Calculated results with some random noise added

formula  symmetry  case  functional  remark  result
zirconium oxide (ZrO2)  P21/c, monoclinic  Na_i migration, monoclinic, q=+1  approximate r2SCAN  -  migration energy in the (-1 0 2) plane 2.3 eV
hexagonal BN  -  complex formed by an oxygen-on-nitrogen substitution and a carbon-on-boron substitution  approximate HSE06  -  (+2/+1) double donor level above the valence band 0.74 eV
cassiterite (SnO2)  -  complex formed by an indium-on-tin substitution and an aluminum-on-tin substitution  approximate HSE06  -  (0/-1) acceptor level above the valence band 0.25 eV
wurtzite AlN  -  complex formed by a hydrogen interstitial and a titanium-on-aluminum substitution  approximate HSE06  -  (-1/-2) double acceptor level above the valence band 5.9 eV
B3 AlAs  -  complex formed by the arsenic vacancy and an oxygen-on-arsenic substitution  approximate HSE06  the host may rearrange around O_As–v_As(+2); O_As–v_As can rearrange into a lower defect  pair binding energy (> 0 is attractive) for O_As (q = +1) + V_As (q = +1) ⇌ (O_As-V_As) (q = +2) 0.33 eV
quartz (SiO2)  P3221, trigonal  complex formed by a gallium-on-silicon substitution and a boron-on-silicon substitution  approximate HSE06  the host may rearrange around B_Si–Ga_Si(0)  pair binding energy (> 0 is attractive) for B_Si (q = 0) + Ga_Si (q = 0) ⇌ (B_Si-Ga_Si) (q = 0) 1.19 eV
monoclinic HfO2  -  complex formed by a copper interstitial and a strontium-on-hafnium substitution  approximate HSE06  the host may rearrange around Sr_Hf–Cu_i(-3)  (-1/-3) transition level above the valence band 4.96 eV
zinc selenide (ZnSe)  F-43m, cubic  Cr_i migration, zinc-blende, q=+1, unpaired electrons: 5  approximate r2SCAN  -  migration barrier for 3D diffusion 0.29 eV
hexagonal GaN  -  complex formed by a lithium-on-gallium substitution and a boron-on-gallium substitution  approximate HSE06  -  pair binding energy (> 0 is attractive) for B_Ga (q = 0) + Li_Ga (q = -1) ⇌ (B_Ga-Li_Ga) (q = -1) 0.49 eV
diamond cubic Si  Fd-3m, cubic  complex formed by a vanadium interstitial and gold at a substitutional site  approximate HSE06  -  (+1/0) donor level above the valence band 0.69 eV
HfZrO4  Pc  Ta on Hf's site, an ordered alloy  approximate HSE06  some electrons of Ta_Hf(-3) may be the host's own; some electrons of Ta_Hf(-4) may be the host's own  (-3/-4) transition level above the valence band 5.47 eV
scandium oxide (Sc2O3)  Ia-3, cubic  vacancy-mediated hafnium diffusion on the scandium sublattice, bixbyite, q=-2  approximate r2SCAN  -  migration barrier for 3D diffusion 3.26 eV
lanthanum aluminum oxide (LaAlO3)  R-3c, rhombohedral  Sb_i migration, rhombohedral, q=+3  approximate HSE06  -  migration barrier for 3D diffusion 1.74 eV
magnesium oxide (MgO)  Fm-3m, cubic  complex formed by a gallium-on-magnesium substitution and a boron-on-magnesium substitution  approximate HSE06  -  pair binding energy (> 0 is attractive) for B_Mg (q = +1) + Ga_Mg (q = +1) ⇌ (B_Mg-Ga_Mg) (q = +2) 0.24 eV
Ge  Fd-3m, cubic  Zn_i migration, diamond-cubic, q=+2  approximate HSE06  -  migration barrier for 3D diffusion 0.1 eV
beta-Ga2O3  C2/m, monoclinic  complex formed by interstitial gallium and a carbon-on-oxygen substitution  approximate HSE06  C_O–Ga_i(+7) may not be converged; C_O–Ga_i(+6) may not be converged  (+7/+6) transition level above the valence band 1.9 eV